Calculated results with some random noise added

1. SiC (P63mc), migration of interstitial Pt, 4H, charge +2: approximate HSE06 long-range migration barrier (within the (0 0 1) plane) 1.8 eV